La3VN5 (lanthanum vanadium nitride) (I4/mcm) was studied in ML-r²SCAN, where its B0 equals 131 GPa.
Within ML-r²SCAN, DyAgMo2O8 (dysprosium silver molybdenum oxide) (R32) is found to have a formation energy of -2.31 eV per atom.
Within ML-r²SCAN, a TiNb electrode on amorphous HfO2, with 4.5 interfacial O atoms per nm² (remark: a learned potential made the glass; this method failed a lab check) is found to have a WF_eff of 3.74 eV.
β-Al1.25In0.25Ga0.5O3/β-Al1.25Ga0.75O3 on β-Al0.5Ga1.5O3(001) was studied in an ML model of a dielectric-dependent hybrid with spin–orbit coupling (remark: this method failed a lab check), where its valence-band offset (first layer minus the second layer) equals 0.03 eV.
an Ag (111) coating on CaMoO4 (112) was studied in ML-r2SCAN+rVV10 with HSE06 band edges, where its n-type barrier height equals 0.74 eV.
Ca2VSb2TeO10 (P21) (at 300 K) was studied in ML-r²SCAN, where its κL (isotopically pure) equals 1.84 W/m-K.
A dilute W impurity in columbium (P4132) was studied in ML-r²SCAN, where its ΔH_sol (elemental solute reference) equals 0.04 eV.
Co8AsO4(PO4)3F4 (P1) was studied in ML-r2SCAN+U, where its B0 equals 118 GPa.
CsHTeO4 (010) (Pc) was studied in ML-r2SCAN+rVV10, where its ionization energy equals 6.10 eV.
Within ML-r2SCAN+rVV10, the Pm (0001)/TiO2 (110) (P42/mnm) interface, coincidence cell 2 (remark: this method failed a lab check) is found to have a separation work of 3.00 J m⁻².
a crystalline Mo3HfN4 electrode on amorphous HfSiO4 was studied in ML-r²SCAN (remark: a learned potential made the glass), where its unrelaxed Wad equals 1.41 J m⁻².
a Mo (110) coating on layered boron nitride-type BN (0001) was studied in ML-r2SCAN+rVV10 with HSE06 band edges, where its n-type barrier height equals 2.71 eV.